Rough figures, taken from calculations and perturbed at random.

Approximate HSE06+SOC puts the electron barrier height shift for the arsenic atom replacing silicon at film site 6, with 7 titanium and 2 silicon neighbours, in wide sample 3 of an amorphous Ti0.50Si0.50 contact to silicon at about -0.1 eV.
The predicted electron barrier height shift for the Se-doped a-Ti0.50(Si,Ge)0.50/Si0.5Ge0.5 contact (wide sample 3, dopant on Si site 3 in plane 5, coordination: 1 Ge + 3 Si), using approximate HSE06+SOC, is -0.8 eV.
With exchange and correlation described by approximate HSE06+SOC, the electron barrier height shift for Sb substituting for Si in plane 5 (site 1, 4 Si neighbors) at the a-Pt0.50Si0.50/Si interface, sample 1 is about -1.69 eV.
The approximate r2SCAN (Ansatz, on VASP's structure) value of the electron barrier height shift for sulfur replacing silicon at site 4 (surrounded by 1 Co and 4 Si) in atomic plane 2 of sample 2 of an amorphous Co0.50Si0.50 contact on silicon is -0.48 eV.
Using approximate r2SCAN (Ansatz, on VASP's structure, k points: 4), we find that the electron barrier height shift for Se_Ge at the a-Ti0.62(Si,Ge)0.38/Si0.5Ge0.5 contact (plane 3, site 3, 3 Ge + 1 Si neighbours, sample 4) is about -0.32 eV.
When S substituting for Si in plane 1 (site 2, 4 Si neighbors) at the a-Ti0.33Si0.67/Si interface, sample 4 is treated with approximate r2SCAN (VASP, relaxed), the electron barrier height shift is about -0.4 eV.
For the electron barrier height shift of the phosphorus dopant replacing silicon at site 4 of plane 2, next to 1 Ni, 2 Ge and 2 Si atoms, at the interface between Si0.5Ge0.5 and amorphous Ni0.50(Si,Ge)0.50 (sample 4), approximate HSE06 (Ansatz, unrelaxed) yields -0.28 eV.
For the In-doped a-Ti0.50(Si,Ge)0.50/Si0.5Ge0.5 contact (wide sample 7, dopant on Si site 1 in plane 4, coordination: 2 Ge + 2 Si), the electron barrier height shift at the approximate r2SCAN (VASP, relaxed, force limit: 0.01, spin orbit: False) level of theory is 0.32 eV.
With exchange and correlation described by approximate r2SCAN (VASP, unrelaxed, k points: 2), the electron barrier height shift for substitutional Ga on the Ge site coordinated by 5 Ti and 1 Ge (site 1) in an amorphous Ti0.50(Si,Ge)0.50 contact layer on Si0.5Ge0.5 (sample 13) is -0.1 eV.
